Surrogate-model predictions for real and hypothetical materials

Q: What does ML-r²SCAN give for Ba5ZrAl6GeO18 (I-42m)?
A: The formation energy is -3.21 eV per atom.

Task: estimate the ML-r²SCAN result for Sr$_{2}$Y$_{3}$Lu$_{3}$Rh$_{2}$ (No. 216).
Answer: formation energy -0.30 eV per atom

Task: estimate the ML-r²SCAN result for LaNi$_{5}$B$_{4}$Pt$_{8}$ (No. 8).
Answer: formation energy -0.40 eV per atom

Task: estimate the ML-r²SCAN result for SrRuSn$_{5}$ (No. 156).
Answer: formation energy -0.23 eV per atom